# ML estimates

YRh$_{5}$As$_{3}$ in No. 62 | ML-r2SCAN (remark: probably metallic, and in good metals electrons carry most of the heat) | minimum lattice thermal conductivity: 0.90 W/m-K
BaGa$_{2}$Ti$_{2}$O$_{8}$ in No. 147 | ML-r2SCAN | minimum lattice thermal conductivity: 0.86 W/m-K
Ni$_{3}$Zn$_{3}$O in No. 227 | ML-r2SCAN (remark: probably metallic, and in good metals electrons carry most of the heat) | minimum lattice thermal conductivity: 1.21 W/m-K
Sr$_{5}$Cu$_{3}$ in No. 123 | ML-r2SCAN (remark: probably metallic, and in good metals electrons carry most of the heat) | minimum lattice thermal conductivity: 0.374 W/m-K
Ti$_{3}$MnV$_{5}$GaC$_{4}$ in No. 6 | ML-r2SCAN (remark: probably metallic, and in good metals electrons carry most of the heat) | minimum lattice thermal conductivity: 1.83 W/m-K
MgCo$_{4}$Au$_{3}$ in No. 139 | ML-r2SCAN (remark: probably metallic, and in good metals electrons carry most of the heat) | minimum lattice thermal conductivity: 0.762 W/m-K
Hf$_{4}$NbN$_{5}$ in No. 71 | ML-r2SCAN (remark: probably metallic, and in good metals electrons carry most of the heat) | minimum lattice thermal conductivity: 1.45 W/m-K
NbPt$_{6}$Mo in No. 38 | ML-r2SCAN (remark: probably metallic, and in good metals electrons carry most of the heat) | minimum lattice thermal conductivity: 0.84 W/m-K